Estimates for ideal, clean interfaces

Task: estimate the ML-estimated r2SCAN+rVV10 result for a film of Na(100) on c-BN(100) (remark: this method failed a lab check: work of separation).
Answer: work of separation 1.72 J m⁻²